Properties predicted by machine learning (not first-principles results):

SrSnWO6 [P-31c], (0001) surface; ML-r²SCAN; ionization energy: 5.17 eV
AgNbO(SeO3)2 [Cmcm], (100) surface; ML-r²SCAN+rVV10; ionization energy: 5.16 eV
KInSnP$_2$ [R3m], (0001)-oriented surface; ML-r²SCAN; ionization energy: 1.74 eV
Mg3CdO4 [Cmmm], (010) surface; ML-r²SCAN; ionization energy: 4.93 eV
ZnHPTeO$_6$ [P2$_1$], (001)-oriented surface; ML-r²SCAN+D4; ionization energy: 6.72 eV
Na$_2$AsSe$_2$S [C2/m], (010)-oriented surface; ML-r²SCAN; ionization energy: 5.15 eV
B$_3$Se$_{26}$N$_3$ [I222], (100)-oriented surface; ML-r²SCAN+D4; ionization energy: 5.46 eV
BaSrLu$_4$Se$_8$ [P2$_1$/c], (010)-oriented surface; ML-r²SCAN; ionization energy: 5.24 eV